These notes report only estimates from a machine-learned model of what the named methods would give, not calculations or measurements. Some random noise has been added.

We consider Sc at an interstitial site at the junction of Na and SiGe(001) (remark: an idealized interface), for which the ML-predicted r2SCAN interface segregation energy is -2.1 eV.
With exchange and correlation described by ML-predicted r2SCAN, the relaxed adhesion energy (work per area to split the interface, minimized over which surface keeps the impurity) for Ru(0001)/Zr-ended ZrB2(0001) (aluminium diboride structure) with 14.1 B atoms per square nanometre between film and substrate (remark: not checked against measurements) is 4.96 J/m2.
Q: What is the ML-predicted HSE06 binding energy (separated minus paired, all defects neutral) for a single P atom replacing Al paired with Se substituting for As at nearest-neighbour distance in AlAs? A: 0.4 eV.
The predicted relaxed film-substrate work of separation for Cu(111) on ZrO2(-111) (baddeleyite structure) with B at a dose of 1.1e15 cm^-2 where the two meet (remark: this method failed a lab check: a work of adhesion's change between two substrates), using ML-predicted r2SCAN+rVV10, is about 1.41 J/m².
Next is amorphous Ga0.9Al0.1O1.5 on Si(001) with the S-on-Si substitution at the interface (remark: an idealized interface; a learned potential made the glass), where ML-predicted r2SCAN puts the interfacial dopant segregation energy at about -1.46 eV.
With the ML-predicted HSE06 functional, the association energy (energy released on pairing, with all species neutral) for interstitial Pt in the first coordination shell of a single S interstitial in BeO works out to 6.3 eV.
In ML-predicted HSE06, the binding energy associated with a complex of an extra Li atom between lattice sites and an extra Pd atom between lattice sites at nearest-neighbour separation in rutile TiO2 (remark: all defects neutral) is 0.5 eV.
What does ML-predicted r2SCAN give for the relaxed work of separation (impurity left on the energetically preferred surface) of the NiAl(110)/YB2(10-11) (aluminium diboride structure) interface with an amount of S equivalent to 1/2 ML (remark: not checked against measurements)? 0.9 J/m2.
For a vacancy on the Si sublattice and a single In atom replacing Zr on neighbouring sites in ZrSiO4, we find the ML-predicted HSE06 binding energy (cost of moving the two defects far apart, all species neutral) to be -0.3 eV.
